Estimated by a model fitted to DFT

At the surrogate HSE06 level, the 1NN complex of the F interstitial with the Ni interstitial in C in Fd-3m shows a charge-conserving binding energy for F_i(-1) + Ni_i(0) → F_i–Ni_i(-1) of 0.63 eV.

At the surrogate HSE06 level, the nearest-neighbour pair of Ga substituting for C and the F interstitial in 4H-SiC (remark: shallow levels aren't counted) shows an energy of the +1/0 transition above the valence band top of 1.04 eV.

At the surrogate HSE06 level, Y at a site normally held by Si with S at a site normally held by O as its nearest neighbour in α-quartz SiO2 shows a binding energy (positive if they attract) (S_O(+2) + Y_Si(+2) → S_O–Y_Si(+4)) of 4.36 eV.

According to ML-predicted HSE06, Hf at a Si site paired with substitutional K on the Si sublattice in zircon, ZrSiO4 has a complex binding energy for total charge -1 of 0.45 eV.

At the ML-predicted HSE06 level, the nearest-neighbour pair of the Na-on-Ge substitution and Sr on the Ge sublattice in alpha-quartz GeO2 in P3121 (remark: shallow levels aren't counted) shows a (-2/-3) level measured from the valence band maximum of 3.63 eV.

At the ML-predicted HSE06 level, the Re_Zr-V_Hf complex in HfZrO4 in Pc (an ordered alloy) shows a neutral-state association energy of 5.35 eV.

According to ML-predicted HSE06, the Si_S-H_i pair in 2H-MoS2 in P63/mmc (remark: shallow levels aren't counted) has a transition level above valence band (0/-1) of 0.49 eV.

According to surrogate HSE06, the Mn_i defect with the Mg-on-Hf substitution as its nearest neighbour in polar orthorhombic HfO2 (remark: shallow levels aren't counted) has a transition level for -1/-2 relative to the VBM of 4.23 eV.

According to surrogate HSE06, interstitial nitrogen beside a C_S substitution in zinc-blende ZnS in F-43m has a binding energy evaluated at the conduction band's bottom of -1.11 eV.

At the estimated HSE06 level, a complex of Ge occupying one Zr site and the K-on-Zr substitution at nearest-neighbour separation in monoclinic ZrO2 shows a binding energy (positive if they attract) (between neutral defects) of 1.42 eV.

At the ML-r2SCAN level, oxygen migration by the interstitial mechanism in AlAs in F-43m (zinc-blende, charge -2) shows a migration barrier of 2.01 eV.

At the surrogate r2SCAN level, the 0 state of mobile interstitial Ar in bixbyite Y2O3 shows a migration barrier of 1.35 eV.

At the ML-HSE06 level, a C_Sb substitution paired with a F atom at an interstitial site in zinc-blende GaSb in F-43m shows a binding energy (attraction positive) for C_Sb(-1) + F_i(-1) → C_Sb–F_i(-2) of -0.1 eV.

At the ML-estimated r2SCAN level, Ir-site Ba with an adjacent Ir vacancy in Ir (fcc) shows a kinetic barrier to long-range diffusion of 2.8 eV.

At the ML-predicted HSE06 level, the interstitial Co atom in the +3 charge state in SnO (tetragonal) shows a diffusion barrier of 0.94 eV.

According to ML-estimated HSE06, a complex of the F_P substitutional defect and a vacancy left by a missing P atom at nearest-neighbour separation in zinc-blende InP in F-43m (remark: shallow levels aren't counted) has a (+3/+2) level measured from the valence band maximum of 0.47 eV.

At the ML-estimated r2SCAN level, migration of interstitial C in In2O3 in Ia-3 (bixbyite, charge 0) shows a kinetic barrier to long-range diffusion of 2.14 eV.

At the ML-r2SCAN level, Fe_W + V_W complex in W in Im-3m (bcc) shows a migration energy of 1.9 eV.

At the estimated HSE06 level, the Nb_Al-N_i pair in 2H-AlN shows an energy lowering upon pairing, Nb_Al(+2) + N_i(0) → Nb_Al–N_i(+2) of 0.8 eV.

According to ML-estimated r2SCAN, the Mn interstitial, q = +1 in GaP in F-43m (zinc-blende) has a diffusion barrier of 0.56 eV.

According to surrogate HSE06, a complex of iron substituting for gallium and a Sn_Ga substitution in zinc-blende GaAs has a binding energy of the neutral pair of 1.18 eV.

At the ML-HSE06 level, Cd on B's site next to Sn on B's site in bulk hexagonal BN shows a charge-neutral pair binding energy of 2.92 eV.

At the ML-estimated HSE06 level, the N_i defect with P on the Sn sublattice as its nearest neighbour in rutile SnO2 in P42/mnm shows a binding energy for P_Sn(+1) + N_i(0) → P_Sn–N_i(+1) of 0.93 eV.

At the ML-HSE06 level, the nearest-neighbour configuration of a single C atom replacing O and the Ga_Al substitutional defect in rhombohedral LaAlO3 (remark: shallow levels aren't counted) shows a +2/0 thermodynamic level (from VBM) of 2.67 eV.